LaY7F12 [No. 15]
functional: ML-r²SCAN
estimated band gap Eg: 0.28 eV

GaAs0.5625Sb0.4375/ZnS0.125Se0.875 on GaAs(001)
functional: ML-HSE06 + SOC
remark: this method failed a lab check
valence band offset ΔEv (positive if lower in ZnS0.125Se0.875): 1.56 eV

crystalline Mo3Sn/a-HfO2 stack
functional: ML-r²SCAN
remark: a learned potential made the glass; this method failed a lab check
effective work function: 4.06 eV

SrGe2O4 [No. 2], (1-22) surface plane, from the bulk band edges
functional: ML-HSE06
ionization energy: 6.26 eV